Formula; Symmetry; Case; Theory; Remark; Result
CoPd2Tl; I4/mmm, #139; (112) facet; ML-r2SCAN; -; work function φ 4.43 eV
TaNb7In16; P6222, #180; (11-20) facet; ML-r2SCAN; -; work function φ 4.16 eV
Ag2LiCrI6; C2/m, #12; -; ML-r2SCAN+U+rVV10; -; CBM effective mass 3.4 m0
CaCu2O4; I41/amd, #141; -; ML-r2SCAN+U; -; incompressibility 76 GPa
B6As; R-3m; at 300 K; ML-r2SCAN; -; κL (isotopically pure) 159 W m⁻¹ K⁻¹
Sr3SeS2; P-3m1, #164; -; ML-r2SCAN and r2SCAN+rVV10; -; static dielectric constant 10.2
ZnGe2O5; Pmma, #51; temperature: 300; ML-r2SCAN; -; average lattice thermal conductivity κL at 300 K without isotope scattering (Boltzmann transport equation, r2SCAN) 8.1 W m⁻¹ K⁻¹
Hf5P4; P-421c, #114; -; ML-r2SCAN; -; incompressibility 148 GPa
Hf5Nb2Al3B4C2N3; Fm-3m, #225; -; ML-r2SCAN; -; Drude plasma energy ħΩ_p 3.14 eV
monolayer GeS in contact with Ag(111); -; -; ML-r2SCAN+rVV10; -; unrelaxed work of adhesion 0.81 J m⁻²
Ca3Ga3SbSi2O14; P321; -; ML-r2SCANh; without LO-TO splitting; highest Γ-point phonon frequency 993 cm-1
Cu2ZnSiTe2Se2; C2, #5; Ga-on-Si substitution; an ML model of the study of a defect (r2SCAN, against HSE06's band edges); further charges may be stable; defect formation enthalpy at mid-gap EF under the growth conditions most favourable to the defect -0.02 eV
Hf2Co12B7; P-6, #174; -; ML-r2SCAN; -; intrinsic resistivity at 300 K 63 μΩ cm
Ba2N2Se; C2/c, #15; -; ML-r2SCAN+rVV10; -; incompressibility 45.4 GPa
amorphous Si–Al–Ta–O (25.3 at.% Si, 5.4 at.% Al, 3 at.% Ta and 66.3 at.% O); -; -; ML-r2SCAN; a learned potential made the glass; static relative permittivity εr 4.73
CaFeIn5; P4/mmm; -; ML-r2SCAN; -; Drude plasma energy ħΩ_p 3.28 eV
Cs15Ba4Ca6Mg2Zn3F45; Pmma, #51; -; ML-r2SCAN; -; formation energy from the elements -3.53 eV per atom
Ca7Y2O13; P21, #4; -; ML-r2SCAN, quasi-harmonic to first order; -; αV/3 at 300 K (r2SCAN) 10.9 ×10⁻⁶ K⁻¹
amorphous Y0.9Zr0.1O1.55 on 4H-SiC; -; -; ML-r2SCAN with hybrid band edges; "a learned potential made the glass; this method failed a lab check"; conduction band offset Ec(insulator) − Ec(semiconductor) -0.04 eV
Cd0.4375Mg0.5625S0.5Se0.5/AlGaAs (Al content 43.75%) heterojunction on a (001) In0.75Al0.25P substrate; -; -; ML-HSE06+SOC; this method failed a lab check; conduction band offset Ec(second layer) − Ec(first layer) 0.36 eV
amorphous Zr–Si–K–O (23.4 at.% Zr, 7.2 at.% Si, 5.4 at.% K and 64 at.% O); -; -; ML-r2SCAN+rVV10; a learned potential made the glass; density (d) 4.44 g/cm3
Nb3Al9Ru4Rh8; Pmmm, #47; -; ML-r2SCAN; -; formation energy from the elements -0.88 eV per atom
AgIn7; Fm-3m, #225; (100) facet; ML-r2SCAN; -; work function φ 4.01 eV
bilayer SrRu2Se6; -; -; ML-r2SCAN+rVV10; this method failed a lab check; separation energy per unit area 0.450 J m⁻²